Estimates, from a fitted model

# ML-estimated atomic volume [Å³]
CrNiCoGe (F-43m, #216) 11.83
K2As2Al 29.4
Re3Ce2B7 11.62
V0.99Ga0.01 13.82
V2Zn2H8Ir2Ga2Se7 16.42
H2Rh3AsO8 9.89
Zn3Mn2B2O10 9.88
As3Au3F22 14.81
Ba2BN2Cl 23.0
LaCN2 15.00
CLu2 20.4
LaCs2Br6 37.8
CuPrGe 21.0
V2CaP12O7 16.85
Na0.96S0.04 37.8
NiLiK2F6 (Fm-3m, #225) 12.72
RbAsSO4Br2 22.0
WEuSe2O8 14.02
AlHFN 8.80
H4WINO6 (Pna21, #33) 12.61
Mo2Rb3F9 16.84
Ir5S3 (Cmmm, #65) 15.72
Sc2Ba2H2OF10 13.18
SrK4As2 36.7
BiCa2Pb2SbO 27.0
TaTiC2 10.63
LaB5AsO11 11.96
NaFeAsO4F 12.30
YNaTe2O6 15.75
VW0.15Mo0.85O5 13.61
RbMgBO3 14.21
NdCuSeO 17.50